Surrogate-model predictions

Q: What does ML-HSE give for As on Si's site next to Se on Si's site in 4H-SiC [P63mc] (remark: shallow levels aren't counted)?
A: The E_CBM - E(+/2+) is 1.51 eV.

Task: estimate the surrogate HSE result for the Sr_{Hf}–Zr_{Hf} complex in zircon-type hafnium orthosilicate (remark: shallow levels aren't counted).
Answer: E(2-/0) - E_VBM 1.09 eV

Task: estimate the ML-r²SCAN result for Ta-vacancy-assisted migration of Ta-site Sn in cubic tantalum monocarbide [Fm-3m] (rock-salt).
Answer: migration barrier 4.86 eV

Q: What does ML-HSE give for the F_{O}–P_{O} complex in monoclinic zirconium oxide [P2_1/c]?
A: The binding energy of the complex for neutral pair from neutral constituents (positive means attraction) is 3.2 eV.

Q: What does surrogate HSE give for Ca on Sn's site next to P on Sn's site in rutile SnO2 [P42/mnm] (remark: shallow levels aren't counted)?
A: The E(0/+) - E_VBM is 0.71 eV.

Q: What does estimated r²SCAN give for B_{i} diffusion in orthorhombic yttrium trifluoride [Pnma] (orthorhombic, q=-1)?
A: The migration barrier is 1.23 eV.

Task: estimate the estimated HSE result for W on Hf's site next to interstitial Be in monoclinic HfO2 [P21/c].
Answer: binding energy of the complex for W_{Hf}^{-} + Be_{i}^{2-} -> (W_{Hf}-Be_{i})^{3-} (positive means attraction) 1.05 eV

Task: estimate the ML-predicted HSE result for the As_{Zn}–Ge_{Zn} complex in monoclinic indium gallium zinc oxide [P2/m] (long-range-ordered alloy) (remark: shallow levels aren't counted).
Answer: E(3+/5+) - E_VBM 1.14 eV